Properties predicted by machine learning.

crystal & symmetry & system & method & remark & ionization potential (IP) [eV] \\
\hline
Li$_{3}$OsH$_{7}$(010) surface & Cm, no. 8 & from the bulk band edges & ML-r2SCAN meta-GGA & - & 5.37 \\
ScSbO4 & I41/amd & (001) surface, from the bulk band edges & ML-HSE06 hybrid DFT & - & 8.83 \\
Ba$_{3}$Y$_{2}$Ir$_{2}$O$_{12}$(110) surface & Pn$\bar{3}$m, no. 224 & from the bulk band edges & ML-HSE06 hybrid DFT & - & 6.27 \\
RaSrWO$_{5}$(012) surface & Pnma, no. 62 & from the bulk band edges & ML-HSE06 hybrid DFT & - & 6.35 \\
BaLa$_{2}$ZnS$_{5}$(102) surface & I4/mcm, no. 140 & from the bulk band edges & ML-HSE06 hybrid DFT & - & 5.49 \\
TiP$_{2}$O$_{6}$F$_{2}$(011) surface & P$\bar{1}$, no. 2 & from the bulk band edges & ML-r2SCAN+U+rVV10 & - & 9.66 \\
Cs$_{2}$NaPtO$_{4}$(100) surface & P2$_{1}$/m, no. 11 & from the bulk band edges & ML-r2SCAN+U & - & 3.25 \\
Mg$_{2}$ZnFeO$_{3}$S(100) surface & P4/nmm, no. 129 & from the bulk band edges & ML-HSE06 hybrid DFT & - & 4.34 \\
InGa(PO$_{4}$)$_{2}$(0001) surface & P$\bar{3}$m1, no. 164 & from the bulk band edges & ML-HSE06 hybrid DFT & - & 8.31 \\
H$_{2}$Si$_{2}$O$_{3}$(11$\bar{2}$0) surface & R3m, no. 160 & from the bulk band edges & ML-HSE06 hybrid DFT & - & 8.93 \\
ordered GeSe$_{0.5}$S$_{0.5}$(011) surface & P2$_{1}$/m, no. 11 & from the bulk band edges & ML-r2SCAN meta-GGA & - & 5.08 \\
C$_{14}$H$_{8}$N$_{2}$O$_{2}$(100) surface & P2$_{1}$/c, no. 14 & from the bulk band edges & ML-HSE06 hybrid DFT & - & 5.85 \\
K$_{4}$SnTe$_{2}$Se$_{2}$(010) surface & Pnma, no. 62 & from the bulk band edges & ML-HSE06 hybrid DFT & - & 4.09 \\
BaCe$_{2}$ZnN$_{4}$(131) surface & Cmcm, no. 63 & from the bulk band edges & ML-HSE06 hybrid DFT & - & 3.82 \\
Al6TeO12 & R-3 & (11-26) surface, from the bulk band edges & ML-HSE06 hybrid DFT & - & 8.58 \\
BiVO4 & I41/a & (001) surface, from the bulk band edges & ML-r2SCAN meta-GGA & - & 7.40 \\
Pr$_{3}$NS$_{3}$(100) surface & Pnma, no. 62 & from the bulk band edges & ML-HSE06 hybrid DFT & 4f levels left out & 5.32 \\
KHgInF$_{6}$(2$\bar{1}$$\bar{1}$4) surface & P$\bar{3}$1c, no. 163 & from the bulk band edges & ML-r2SCAN meta-GGA & - & 8.28 \\
Ba$_{5}$Sc$_{4}$O$_{10}$F$_{2}$(100) surface & C2/c, no. 15 & from the bulk band edges & ML-HSE06 hybrid DFT & - & 4.73 \\
PbFe(NO$_{3}$)$_{2}$(10$\bar{2}$) surface & P$\bar{1}$, no. 2 & from the bulk band edges & ML-r2SCAN+U & - & 5.69 \\
BiSbSe$_{3}$(011) surface & Pnma, no. 62 & from the bulk band edges & ML-r2SCAN+rVV10 & - & 5.55 \\
CaB4O7 & Pmn21 & (120) surface, from the bulk band edges & ML-HSE06 hybrid DFT & - & 8.14 \\
NiSiS$_{3}$(20$\bar{1}$) surface & C2/m, no. 12 & from the bulk band edges & ML-r2SCAN+rVV10 & - & 6.00 \\
Cs$_{2}$KAlSb$_{2}$(010) surface & Ibam, no. 72 & from the bulk band edges & ML-r2SCAN+rVV10 & - & 1.93 \\
tetragonal CuBa$_2$TeO$_6$ & I4/mmm & (103) surface plane, from the bulk band edges & ML-r2SCAN meta-GGA & - & 5.53 \\
Li$_{5}$AsO(114) surface & Pnma, no. 62 & from the bulk band edges & ML-r2SCAN meta-GGA & - & 3.15 \\
Ca$_{2}$TiSe$_{4}$(210) surface & Pbca, no. 61 & from the bulk band edges & ML-r2SCAN+rVV10 & - & 5.48 \\
MgAl$_{10}$O$_{16}$(010) surface & Cm, no. 8 & from the bulk band edges & ML-r2SCAN meta-GGA & - & 7.22 \\
BaP2 & P21/c & (10-1) surface, from the bulk band edges & ML-HSE06 hybrid DFT & - & 3.54 \\
Cd2GeO4 & Fddd & (111) surface, from the bulk band edges & ML-r2SCAN meta-GGA & - & 5.74 \\
LuWO4 & P2/c & (001) surface, from the bulk band edges & ML-r2SCAN+U & - & 5.18 \\
Sc3MoO7 & C2221 & (110) surface, from the bulk band edges & ML-r2SCAN meta-GGA & - & 5.36 \\